# Surrogate-model predictions for materials that may not exist

formula & symmetry & system & functional & result \\
\hline
LaDyMgZn2Si4 & F-43m & - & ML-r2SCAN & ε$_2$^inter(2 eV) 22.8 \\
MgCuSiB2Ir5 & R3m & - & ML-r2SCAN & electronic density of states N(E$_F$) with SO coupling 0.271 per eV per atom \\
Hf$_4$Th$_4$Sc$_6$N$_3$ & P4/nmm, No. 129 & - & ML-r2SCAN & volume-normalized absorption cross section of a small nanosphere in water (700–1350 nm) 5.31 μm²/μm³ \\
CuGa12Ir6 & R-3 & - & ML-r2SCAN & ε$_2$^inter(2 eV) 17.1 \\
HgReSe$_4$ & P2$_1$/c, No. 14 & - & ML-r2SCAN+rVV10 & pressure coefficient of the band gap dE_g/dP -88 meV/GPa \\
Sn₂Ag₁₀Ho & P4/nmm, #129 & - & ML-r2SCAN & volume-normalized absorption cross section of a small nanosphere in water (700–1350 nm) 3.09 μm²/μm³ \\
La$_8$Mn$_6$Pb$_{12}$O$_{41}$ & P$\bar{4}$3n, No. 218 & - & ML-r2SCAN shifted to the HSE06 gap & optical absorption edge at 10 μm⁻¹ (direct transitions only) 2.36 eV \\
Cs$_3$Mg$_2$HgF$_9$ & P$\bar{3}$m1, No. 164 & - & ML-r2SCAN & hole eff. mass (ab plane) 5.5 mₑ \\
Sr3CrN3 & Cmcm & (110) surface & ML-r2SCAN & estimated E$_g$(surface) 0.21 eV \\
Sn$_3$(AsO$_4$)F$_3$ & R3, No. 146 & - & ML-r2SCAN & electron DOS mass m$_{de}$ 4.1 mₑ \\
Y$_2$MgAu$_3$Ge$_4$ & P$\bar{4}$m2, No. 115 & - & ML-r2SCAN & ε$_2$^inter(1.5 eV) 24.0 \\
Ni$_{10}$H$_{12}$N$_2$O$_4$Zn & C2/m, No. 12 & - & ML-r2SCAN+rVV10 & theoretical minimum κ$_L$ 1.54 W/m-K \\
ScMn$_6$Si$_6$ & P6/mmm, No. 191 & - & ML-r2SCAN & Debye temp. 678 K \\
HfCoB3 & I-4 & - & ML-r2SCAN & spin-orbit-corrected formation energy per atom -0.64 eV per atom \\
Hf$_4$SiGe & Im$\bar{3}$m, No. 229 & - & ML-r2SCAN & Poisson's coefficient ν 0.234 \\
RbSr$_6$Ti$_3$IO$_{16}$ & P6$_3$22, No. 182 & - & ML-r2SCAN & polaronic electron mass 3.50 mₑ \\